## Ti<sub>2</sub>NbMo (#225)
ML-r²SCAN results
ε′(633 nm): -2.3

## RuSbO4 (I41md)
ML-r2SCAN+U results
interband contribution to ε<sub>2</sub> at 5 eV: 4.21

## NaAcS<sub>2</sub> (#166)
ML-r2SCAN+rVV10 shifted to the HSE06 gap results
index of refraction along c at a wavelength of 589 nm: 2.21

## BAlAs<sub>2</sub> (#122), As<sub>Al</sub>
ML-r2SCAN+rVV10 with HSE06 band edges results
remark: further charges may be stable
donor ionization energy (0/+1): 0.77 eV

## BaCa<sub>2</sub>(AsO<sub>4</sub>)<sub>2</sub> (#148)
ML-HSE results
n<sub>max</sub> − n<sub>min</sub>: 0.013

## Ti<sub>2</sub>CrIr<sub>2</sub>ScAl<sub>2</sub> (#115)
ML-r²SCAN results
cell volume per atom: 14.9 Å³/atom

## Na<sub>4</sub>InGa<sub>3</sub>Te<sub>8</sub> (#8)
ML-r2SCAN+rVV10 and r2SCAN results
largest thin-film piezoelectric coefficient e<sub>31</sub>,f: 0.255 C m⁻²

## SrCu3Zn (Imma)
ML-r²SCAN results
interconnect figure of merit ρλ: 15.9 ×10⁻¹⁶ Ω m²